# Predictions of a model fitted to DFT for known or invented materials

formula	symmetry	case	functional	remark	result
La<sub>5</sub>Ba<sub>3</sub>	I4/mcm	-	ML-DFT-r2SCAN	-	Drude plasma frequency 1.79 eV
CaMgSbCl	R-3m	-	ML-r2SCAN+rVV10	-	effective mass of a hole (m*<sub>h</sub>) 0.80 m₀
(1 0 1) V<sub>3</sub>Ni<sub>6</sub>Al surface	P2<sub>1</sub>/m	-	ML-DFT-r2SCAN	-	surface energy 2.50 J/m²
(0001) Th<sub>3</sub>InN<sub>2</sub> surface	P6<sub>3</sub>/mmc	-	ML-DFT-r2SCAN	-	surface energy 1.23 J/m²
Sr<sub>3</sub>Y(BO<sub>3</sub>)<sub>3</sub>	R-3	Y_Sr + Sr_Y antisite pair, charge: 0	ML-DFT-r2SCAN	-	site-exchange energy for two neighboring atoms 0.71 eV
melt-quenched amorphous Te<sub>52</sub>Ge<sub>43</sub>As<sub>5</sub>	-	-	ML-r2SCAN+rVV10	a learned potential made the glass	energy of formation ΔE<sub>f</sub> 0.07 eV/atom
Sb<sub>2</sub>GeO<sub>5</sub>	C2/c	-	ML-DFT-HSE06	-	enthalpy of formation -1.38 eV/atom
FrRbAg<sub>2</sub>Te<sub>2</sub>	P-3m1	-	ML-r2SCAN+rVV10	-	electron band mass 0.114 m₀
(1 0 2) K<sub>2</sub>TiAl<sub>3</sub>Hg<sub>12</sub> surface	P4mm	-	ML-RPBE	-	RPBE adsorption energy of H 0.00 eV
C impurity in Ir at T = 850 K	-	-	ML-DFT-r2SCAN	-	ΔG<sub>seg</sub> (bulk → GB) -1.16 eV
(1 1 2) Na<sub>3</sub>GaAs<sub>2</sub> surface	Ibam	-	ML-r2SCAN+rVV10	-	valence band maximum below the vacuum level 3.17 eV
AuFe<sub>2</sub>Zn<sub>5</sub>	I4/mmm	-	ML-DFT-r2SCAN	-	modulus of elasticity in shear 44.8 GPa
Mg6V3N8O4	C2/c	-	ML-r2SCAN+U	-	effective mass of a hole (m*<sub>h</sub>) 2.96 m₀
Sm<sub>2</sub>Cu<sub>5</sub>Co<sub>12</sub>C	C2/m	-	ML-DFT-r2SCAN	-	enthalpy of formation 0.00 eV/atom
RbCaHgBr5	C2/c	-	ML-r2SCAN+rVV10	-	electron band mass 0.55 m₀
(2 1 0) Fe<sub>2</sub>Ni<sub>7</sub>Si<sub>3</sub> surface	P4/mmm	-	an ML model of the study of adsorption in HSE06+D4 (starting from r2SCAN's structures)	-	HSE06-D4 adsorption energy of CO -2.08 eV
PbCo<sub>2</sub>(HSbO<sub>3</sub>)<sub>3</sub>	Cm	-	ML-DFT-HSE06	-	predicted bandgap 3.20 eV
BeSnN<sub>2</sub>	P4<sub>1</sub>2<sub>1</sub>2	interstitial H (H<sub>i</sub>)	an ML model of the study of a defect (r2SCAN, against HSE06's band edges)	further charges may be stable	defect formation energy at mid-gap under the most favorable growth conditions 0.53 eV
β-In<sub>0.25</sub>Ga<sub>1.75</sub>O<sub>3</sub>/β-Al<sub>1.25</sub>In<sub>0.5</sub>Ga<sub>0.25</sub>O<sub>3</sub> heterojunction on a (001) β-Ga<sub>2</sub>O<sub>3</sub> substrate	-	-	an ML model of a dielectric-dependent hybrid + SOC	this method failed a lab check	VBM of β-In<sub>0.25</sub>Ga<sub>1.75</sub>O<sub>3</sub> relative to β-Al<sub>1.25</sub>In<sub>0.5</sub>Ga<sub>0.25</sub>O<sub>3</sub> 0.13 eV
amorphous Ge56As20Se24	-	-	ML-r2SCAN+rVV10	a learned potential made the glass	elastic modulus 47.7 GPa
(1 0 0) CsS<sub>3</sub> surface	P-42<sub>1</sub>m	from the bulk band edges	ML-r2SCAN+rVV10	-	valence band maximum below the vacuum level 5.09 eV
MnIr<sub>2</sub>Se<sub>4</sub>	C2/m	-	ML-DFT-r2SCAN	-	modulus of elasticity in shear 41.9 GPa
TbMoS<sub>4</sub>F	P2<sub>1</sub>/c	-	ML-DFT-r2SCAN	-	isotope-pure κ<sub>ph</sub> at T = 300 K, averaged over directions (BTE, r2SCAN) 2.22 W m-1 K-1
Cs4KHoCr2S8	R-3m	at 300 K	ML-r2SCAN+rVV10	-	lattice contribution to thermal conductivity in the isotopically pure limit 0.76 W m-1 K-1